Surrogate-model predictions

| formula | symmetry | case | theory | remark | result |
|---|---|---|---|---|---|
| monoclinic HfO2 | P21/c | complex of Na on the Hf sublattice and an interstitial N atom at nearest-neighbour separation | ML-predicted HSE06 | - | energy lowering upon pairing, Na_Hf(-3) + N_i(-3) → Na_Hf–N_i(-6) -1.28 eV |
| monoclinic ZrO2 | - | Ba on the Zr sublattice and Hf occupying one Zr site side by side | ML-predicted HSE06 | shallow levels aren't counted | +1/0 level relative to the VBM 0.66 eV |
| wurtzite GaN | - | C_N-Fe_i complex | ML-HSE06 | shallow levels aren't counted | ε(+2/+1) referenced to the valence band edge 0.66 eV |
| α-quartz SiO2 | P3221 | Na on Si's site next to Sn on Si's site | estimated HSE06 | - | binding energy of the pair in charge state 0 0.86 eV |
| ZnO | P63mc | vacancy-mediated K diffusion, wurtzite, on Zn's site, paired with a vacancy of Zn, charge -3 | ML-r2SCAN | - | migration enthalpy 1.43 eV |
| diamond cubic Si | Fd-3m | nearest-neighbor pair of a Cl atom at an interstitial site and Ge at a Si site | ML-estimated HSE06 | - | binding energy (positive if they attract) (Ge_Si(0) + Cl_i(0) → Ge_Si–Cl_i(0)) -0.05 eV |